Surrogate-model predictions

{"compound": "As (0001)/Li3P (10-10)", "method": "ML-predicted r2SCAN+rVV10", "remark": "this method failed a lab check: work of separation", "interfacial work of separation [J/m^2]": 0.35}
{"compound": "P63/mmc NiSb(10-10) on Cmcm Pd3Te2(010)", "method": "ML-predicted r2SCAN+rVV10", "interfacial work of separation [J/m^2]": 1.47}
{"compound": "IrGe (001)/trigonal Pr2O3 (01-11)", "method": "ML-predicted r2SCAN+rVV10", "remark": "this method failed a lab check: work of separation", "interfacial work of separation [J/m^2]": 1.45}
{"compound": "body-centered cubic W (110)/Lu (10-10)", "method": "ML-predicted r2SCAN+rVV10", "interfacial work of separation [J/m^2]": 3.91}
{"compound": "Sb (0001)/AlNbO4 (110)", "method": "ML-predicted r2SCAN+rVV10", "remark": "this method failed a lab check: work of separation", "interfacial work of separation [J/m^2]": 0.35}
{"compound": "CoAl (110) on top of Ca-terminated CaSnO3 (010)", "method": "ML-predicted r2SCAN+rVV10", "remark": "this method failed a lab check: a work of adhesion's change between two substrates", "interfacial work of separation [J/m^2]": 1.15}
{"compound": "Ni2Si (001)/MgCu2 (100)", "method": "ML-predicted r2SCAN+rVV10", "interfacial work of separation [J/m^2]": 3.34}
{"compound": "LaRu2 (111)/LaPt2 (111)", "method": "ML-predicted r2SCAN+rVV10", "interfacial work of separation [J/m^2]": 3.44}
{"compound": "LaPd3 (100)/PtSi (100)", "method": "ML-predicted r2SCAN+rVV10", "interfacial work of separation [J/m^2]": 3.58}
{"compound": "P63/mcm Y5Si3(10-10) on Fd-3m LiGa(110)", "method": "ML-predicted r2SCAN+rVV10", "interfacial work of separation [J/m^2]": 1.86}
{"compound": "WB (112)/Pd13Te3 (100)", "method": "ML-predicted r2SCAN+rVV10", "interfacial work of separation [J/m^2]": 3.72}
{"compound": "monoclinic Ga2O3 (100)/HgCdO2 (11-1)", "method": "ML-predicted r2SCAN+rVV10", "interfacial work of separation [J/m^2]": 0.8}
{"compound": "Ta2Se (001)/SrRuO3 (010)", "method": "ML-predicted r2SCAN+rVV10", "interfacial work of separation [J/m^2]": 0.72}
{"compound": "P213 PtAl(110) on I4/mmm VNi3(112)", "method": "ML-predicted r2SCAN+rVV10", "interfacial work of separation [J/m^2]": 3.69}
{"compound": "MgTe2 (110)/AlF3 (10-14)", "method": "ML-predicted r2SCAN+rVV10", "interfacial work of separation [J/m^2]": 0.76}
{"compound": "Cmcm ZrSi2(010) on Fm-3m ThP(100)", "method": "ML-predicted r2SCAN+rVV10", "interfacial work of separation [J/m^2]": 1.91}
{"compound": "TmTl (111)/CoSi (111)", "method": "ML-predicted r2SCAN+rVV10", "interfacial work of separation [J/m^2]": 3.07}
{"compound": "P4mm PbTiO3(100) on Pm-3m TlBr(110)", "method": "ML-predicted r2SCAN+rVV10", "interfacial work of separation [J/m^2]": 0.72}
{"compound": "Pm-3m LaCd(100) on P63/mmc Ti2AlN(0001)", "method": "ML-predicted r2SCAN+rVV10", "interfacial work of separation [J/m^2]": 2.77}
{"compound": "MoC (10-10)/TaC (100)", "method": "ML-predicted r2SCAN+rVV10", "interfacial work of separation [J/m^2]": 2.89}
{"compound": "Sn (101)/LaH2 (110)", "method": "ML-predicted r2SCAN+rVV10", "interfacial work of separation [J/m^2]": 1.35}
{"compound": "F-43m InP(110) on R3m BaTiO3(11-20)", "method": "ML-predicted r2SCAN+rVV10", "interfacial work of separation [J/m^2]": 1.13}
{"compound": "Ni3S2 (10-11)/Ni5Ge3 (100)", "method": "ML-predicted r2SCAN+rVV10", "interfacial work of separation [J/m^2]": 2.2}
{"compound": "P63/mmc K3Bi(0001) on Cmc21 HfGeTe4(010)", "method": "ML-predicted r2SCAN+rVV10", "interfacial work of separation [J/m^2]": 0.53}
{"compound": "P4/mmm FeNi(101) on I41/amd TbVO4(110)", "method": "ML-predicted r2SCAN+rVV10", "remark": "this method failed a lab check: work of separation", "interfacial work of separation [J/m^2]": 1.57}
{"compound": "Ag (111)/InF3 (11-20)", "method": "ML-predicted r2SCAN+rVV10", "remark": "this method failed a lab check: work of separation", "interfacial work of separation [J/m^2]": 0.57}
{"compound": "Sc (0001) on top of LaPO4 (010)", "method": "ML-predicted r2SCAN+rVV10", "remark": "this method failed a lab check: a work of adhesion's change between two substrates", "interfacial work of separation [J/m^2]": 1.11}
{"compound": "Cu (111) on top of MgB-terminated MgB2 (10−14)", "method": "ML-predicted r2SCAN+rVV10", "remark": "this method has passed no lab check, and failed one on pairs that react", "interfacial work of separation [J/m^2]": 2.58}
{"compound": "Ru (0001) on top of SrMoO4 (112)", "method": "ML-predicted r2SCAN+rVV10", "remark": "this method failed a lab check: a work of adhesion's change between two substrates", "interfacial work of separation [J/m^2]": 1.02}
{"compound": "Ba2CaWO6 (110)/LiF (100)", "method": "ML-predicted r2SCAN+rVV10", "interfacial work of separation [J/m^2]": 0.62}
{"compound": "P4/mmm Ba2Nb5O9(001) on P63/mmc MnAs(10-10)", "method": "ML-predicted r2SCAN+rVV10", "interfacial work of separation [J/m^2]": 0.82}
{"compound": "V3B4 (112)/TaB2 (10-11)", "method": "ML-predicted r2SCAN+rVV10", "interfacial work of separation [J/m^2]": 3.48}